Learned estimates of DFT results.

Q: What does ML-r²SCAN give for TiPtZn2 intermetallic in F-43m?
A: The longitudinal wave velocity is 4.40 km s⁻¹.

Task: estimate the ML-r²SCAN result for Th3PdRe2Al3 intermetallic in P-62m.
Answer: unscreened plasma energy of the conduction electrons 2.88 eV